Machine-learning estimates, not calculations

Formula & Theory & Work of separation per unit area [J m⁻²] \\
\hline
P-62m NaO(10-10) on P-6m2 InSe(0001) & estimated r2SCAN+rVV10 & 0.43 \\